Rough figures, taken from calculations and perturbed at random.

Note on Br (interstitial) at the boundary between the Si₀.₅Ge₀.₅ layer and the underlying Ge(001) (1.55 × 10¹⁴ atoms per square centimeter) (remark: the alloy is an ordered stand-in): partition energy in Si₀.₅Ge₀.₅ relative to Ge with approximate HSE06 is 0.04 eV.
The approximate HSE06 functional places the energy of transfer from bulk Si₀.₇₅Ge₀.₂₅ to bulk silicon for substitutional Tl on Ge or Si sites at the Si/Si₀.₇₅Ge₀.₂₅(001) heterointerface (1.66 × 10¹⁴ atoms per square centimeter) (remark: the alloy is an ordered stand-in) at 0.0 eV.
Note on substitutional Te on Ge or Si sites at the Si₀.₅Ge₀.₅/Si(111) interface (1.95 × 10¹⁴ atoms per square centimeter) (remark: the alloy is an ordered stand-in): partition energy in Si₀.₅Ge₀.₅ relative to Si with approximate HSE06 is 0.14 eV.
The value we adopt for the approximate HSE06 impurity energy in bulk germanium relative to bulk silicon of Bi in place of Ge or Si at the interface of Ge on Si(110) (1.59×10¹⁴ per cm²) is -0.04 eV.
The approximate r²SCAN number for the ΔE for solute transfer (bulk GaAs → bulk In₀.₂₅Ga₀.₇₅As) of Al substituting for Ga or In at the In₀.₂₅Ga₀.₇₅As/GaAs(001) interface (1.56 × 10¹⁴ atoms per square centimeter) is about -0.15 eV.
For Te in place of Ge or Si at the interface of Si0.75Ge0.25 on Si(110) (1.19×10¹⁴ per cm²) (remark: the alloy is an ordered stand-in), we find the approximate r²SCAN partition energy in Si₀.₇₅Ge₀.₂₅ relative to Si to be -0.01 eV.
We consider substitutional S on Ge or Si sites at the Si₀.₅Ge₀.₅/Si(001) interface (1.69 × 10¹⁴ atoms per square centimeter) (remark: the alloy is an ordered stand-in), for which the approximate HSE06 partition energy in Si₀.₅Ge₀.₅ relative to Si is about -0.07 eV.
For reference, the approximate HSE06 ΔE for solute transfer (bulk GaAs → bulk Al₀.₂₅Ga₀.₇₅As) for the copper interstitial at the interface between Al₀.₂₅Ga₀.₇₅As and the GaAs(001) substrate (1.56 × 10¹⁴ atoms per square centimeter) is -0.16 eV.
Using approximate r²SCAN, we find that the ΔE for solute transfer (bulk GaN → bulk Al₀.₂₅Ga₀.₇₅N) for Cd substituting for Al or Ga at the Al₀.₂₅Ga₀.₇₅N/GaN(0001) interface (2.85 × 10¹⁴ atoms per square centimeter) is 0.0 eV.
Approximate r²SCAN impurity energy in bulk germanium relative to bulk silicon for interstitial hydrogen at the interface of germanium grown on (001)-oriented silicon (1.69 × 10¹⁴ atoms per square centimeter): 0.2 eV.
The approximate HSE06 number for the impurity energy in bulk germanium relative to bulk silicon of interstitial chlorine at the interface of germanium grown on (110)-oriented silicon (1.59 × 10¹⁴ atoms per square centimeter) (remark: another sort of site lies lower) is -0.10 eV.
If you need the ΔE for solute transfer (bulk GaAs → bulk Al₀.₅Ga₀.₅As) for tellurium substituted for arsenic at the interface of Al₀.₅Ga₀.₅As grown on GaAs(001) (1.56 × 10¹⁴ atoms per square centimeter), approximate r²SCAN gives about 0.1 eV.
What does approximate r²SCAN give for the partition energy in Si₀.₇₅Ge₀.₂₅ relative to Si of substitutional In on Ge or Si sites at the Si₀.₇₅Ge₀.₂₅/Si(001) interface (1.69 × 10¹⁴ atoms per square centimeter) (remark: the alloy is an ordered stand-in)? about -0.26 eV.
The predicted energy of transfer from bulk Si₀.₇₅Ge₀.₂₅ to bulk silicon for the Si/Si₀.₇₅Ge₀.₂₅(001) heterojunction with Cl incorporated interstitially at the interface (1.66 × 10¹⁴ atoms per square centimeter) (remark: the alloy is an ordered stand-in), using approximate HSE06, is -0.05 eV.
The approximate HSE06 result for the ΔE for solute transfer (bulk GaN → bulk In₀.₂₅Ga₀.₇₅N) of bismuth substituted for nitrogen at the interface of In₀.₂₅Ga₀.₇₅N grown on GaN(0001) (2.85 × 10¹⁴ atoms per square centimeter) is -0.63 eV.
The energy of transfer from bulk Si₀.₇₅Ge₀.₂₅ to bulk silicon that approximate r²SCAN assigns to substitutional Zn on Ge or Si sites at the Si/Si₀.₇₅Ge₀.₂₅(001) heterointerface (1.66 × 10¹⁴ atoms per square centimeter) (remark: the alloy is an ordered stand-in) is about 0.32 eV.
